Predictions of a model fitted to DFT for possibly hypothetical materials

## Bi$_{8}$Co$_{3}$V$_{2}$O$_{19}$ (space group P2$_{1}$/c)
ML-PBEsol+U results
remark: without LO-TO splitting
highest optical phonon frequency at Γ: 751 cm⁻¹

## Be$_{2}$BiLaO$_{5}$ (space group Cc)
ML-DFT-r2SCAN results
remark: without LO-TO splitting
highest optical phonon frequency at Γ: 875 cm⁻¹

## KNbP$_{2}$O$_{8}$ (space group C2/c)
ML-DFT-r2SCAN results
remark: without LO-TO splitting
highest optical phonon frequency at Γ: 1269 cm⁻¹

## SrSb$_{2}$PbF$_{10}$ (space group Pnma)
ML-DFT-r2SCAN results
remark: without LO-TO splitting
highest optical phonon frequency at Γ: 540 cm⁻¹